Estimated by a model fitted to DFT

crystal	functional	remark	work of separation (WoS) [J/m^2]
P2/c GdTaO4(010) on Cmcm MgTi2O5(001)	ML-r²SCAN+rVV10	-	1.2
P-6m2 MoP(10-11) on Cmcm TlI(010)	ML-r²SCAN+rVV10	this method failed a lab check: work of separation	0.9